Estimates for ideal, clean interfaces

Q: What does ML-predicted r²SCAN+rVV10 give for Pm-3n Nb3Au(100) on P-3m1 Hf2N2S(01-11) (remark: this method failed a lab check: work of separation)?
A: The interface separation energy is 2.1 J/m2.

Task: estimate the ML-predicted r²SCAN+rVV10 result for Cr3C2(100) (Pnma) deposited on Sc2C(0001) (P-3m1).
Answer: interface separation energy 3.5 J/m2

Task: estimate the ML-predicted r²SCAN+rVV10 result for Li(110) (Im-3m) deposited on V3Ge(110) (Pm-3n).
Answer: interface separation energy 2.2 J/m2

Task: estimate the ML-predicted r²SCAN+rVV10 result for I4/mcm TiSb2(112) on Fm-3m LaMg3(111).
Answer: interface separation energy 2.4 J/m2

Task: estimate the ML-predicted r²SCAN+rVV10 result for ZrTe2(0001) (P-3m1) deposited on Rb2PtCl6(111) (Fm-3m) (remark: this method failed a lab check: work of separation).
Answer: interface separation energy 0.2 J/m2

Q: What does ML-predicted r²SCAN+rVV10 give for NiSi2(111) (Fm-3m) deposited on C(111) (Fd-3m) (remark: this method failed a lab check: work of separation)?
A: The interface separation energy is 4 J/m2.

Q: What does ML-predicted r²SCAN+rVV10 give for NdB6(111) (Pm-3m) deposited on TaN(11-20) (P-6m2)?
A: The interface separation energy is 3.1 J/m2.

Task: estimate the ML-predicted r²SCAN+rVV10 result for Rb2O(111) (Fm-3m) deposited on AgLaOS(102) (P4/nmm).
Answer: interface separation energy 0.5 J/m2

Task: estimate the ML-predicted r²SCAN+rVV10 result for the NiAl(110)/MoN(10−11) interface (remark: this method has passed no lab check, and failed one on pairs that react).
Answer: work of interfacial separation per unit area 3.6 J/m2

Task: estimate the ML-predicted r²SCAN+rVV10 result for CoSn(20-21) (P6/mmm) deposited on Ti2GaC(0001) (P63/mmc).
Answer: interface separation energy 4 J/m2

Q: What does ML-predicted r²SCAN+rVV10 give for Pm-3m Ti3InN(111) on C2/m CuAl(001)?
A: The interface separation energy is 3.1 J/m2.

Task: estimate the ML-predicted r²SCAN+rVV10 result for Pd4Se(110) (P-421c) deposited on NdCd(100) (Pm-3m).
Answer: interface separation energy 4.1 J/m2

Q: What does ML-predicted r²SCAN+rVV10 give for TbMg(110) (Pm-3m) deposited on BaPd(010) (Cmcm)?
A: The interface separation energy is 1 J/m2.

Task: estimate the ML-predicted r²SCAN+rVV10 result for R-3c Ni3C(10-14) on C2/m NbAs2(10-1).
Answer: interface separation energy 3.1 J/m2

Q: What does ML-predicted r²SCAN+rVV10 give for P4/mbm Mo3B2(100) on P-3m1 Ag2F(01-11)?
A: The interface separation energy is 2.6 J/m2.

Q: What does ML-predicted r²SCAN+rVV10 give for Fd-3m NdMg2(110) on Pca21 HfO2(110) (remark: this method failed a lab check: work of separation)?
A: The interface separation energy is 2 J/m2.

Task: estimate the ML-predicted r²SCAN+rVV10 result for Fm-3m RbI(110) on C2/m As2Te3(001).
Answer: interface separation energy 0.2 J/m2

Task: estimate the ML-predicted r²SCAN+rVV10 result for TmIn3(111) (Pm-3m) deposited on TaB(010) (Cmcm).
Answer: interface separation energy 3.5 J/m2

Task: estimate the ML-predicted r²SCAN+rVV10 result for Ru(0001) (P63/mmc) deposited on Ni3Si(111) (Pm-3m).
Answer: interface separation energy 4.7 J/m2

Q: What does ML-predicted r²SCAN+rVV10 give for I41/a HfGeO4(001) on Cmmm CdUO4(010)?
A: The interface separation energy is 1 J/m2.

Q: What does ML-predicted r²SCAN+rVV10 give for FePt(001) (P4/mmm) deposited on GaP(110) (F-43m) (remark: this method failed a lab check: work of separation)?
A: The interface separation energy is 3.2 J/m2.

Task: estimate the ML-predicted r²SCAN+rVV10 result for Pm-3m NiAl(110) on Fm-3m Ac(110).
Answer: interface separation energy 2.1 J/m2

Task: estimate the ML-predicted r²SCAN+rVV10 result for Rb2S5(001) (P212121) deposited on RbBr(100) (Fm-3m).
Answer: interface separation energy 0.3 J/m2

Q: What does ML-predicted r²SCAN+rVV10 give for the Ni(111)/VSi2(0001) interface (remark: this method has passed no lab check, and failed one on pairs that react)?
A: The work of interfacial separation per unit area is 4.7 J/m2.

Q: What does ML-predicted r²SCAN+rVV10 give for Ba(110) on Ta-ended TaN(0001) (ε-TaN structure) (remark: this method has passed no lab check, and failed one on pairs that react)?
A: The work of interfacial separation per unit area is 2.6 J/m2.

Q: What does ML-predicted r²SCAN+rVV10 give for RuAl2(101) (Fddd) deposited on SrSi6N8(010) (Imm2)?
A: The interface separation energy is 2.4 J/m2.

Task: estimate the ML-predicted r²SCAN+rVV10 result for the La(001)/Mg-terminated MgB2(0001) interface (remark: this method has passed no lab check, and failed one on pairs that react).
Answer: work of interfacial separation per unit area 1.6 J/m2

Task: estimate the ML-predicted r²SCAN+rVV10 result for Al(111) (Fm-3m) deposited on Ti3O(0001) (P-31c).
Answer: interface separation energy 3.6 J/m2

Q: What does ML-predicted r²SCAN+rVV10 give for NdTe(100) (Fm-3m) deposited on Ta4N5(100) (I4/m)?
A: The interface separation energy is 1.9 J/m2.

Task: estimate the ML-predicted r²SCAN+rVV10 result for Fe2B(101) (I4/mcm) deposited on Co(100) (Fm-3m).
Answer: interface separation energy 4.8 J/m2

Q: What does ML-predicted r²SCAN+rVV10 give for Hf(10-11) (P63/mmc) deposited on NiGe(001) (Pnma)?
A: The interface separation energy is 4.3 J/m2.

Task: estimate the ML-predicted r²SCAN+rVV10 result for TiB2(10-11) (P6/mmm) deposited on HfTe2(0001) (P-3m1).
Answer: interface separation energy 0.7 J/m2